Estimates for ideal, clean interfaces

[ML-estimated r²SCAN+rVV10] Pd₁₃Te₃ (111)/LaZn₅ (0001): separation work = 3.7 J/m^2
[ML-estimated r²SCAN+rVV10] Ir(111) on NbN(110) (rock salt structure) (remark: this method has passed no lab check, and failed one on pairs that react): ideal work of separation (W_sep) = 4.1 J/m^2
[ML-estimated r²SCAN+rVV10] TeO₃ (01-12)/GdGaO₃ (110): separation work = 3 J/m^2
[ML-estimated r²SCAN+rVV10] YCuO₂ (11-22)/BaSnO₃ (110): separation work = 1.9 J/m^2
[ML-estimated r²SCAN+rVV10] Cu₃Al (001)/Ca₃VN₃ (001) (remark: this method failed a lab check: work of separation): separation work = 2 J/m^2
[ML-estimated r²SCAN+rVV10] PtAl (100)/SrPd₂ (100): separation work = 2.4 J/m^2
[ML-estimated r²SCAN+rVV10] Mo(110) on SrMoO3(110) (cubic perovskite structure) (remark: this method has passed no lab check, and failed one on pairs that react): ideal work of separation (W_sep) = 2.9 J/m^2
[ML-estimated r²SCAN+rVV10] Pt₂Te₃ (0001)/Na (110): separation work = 0.9 J/m^2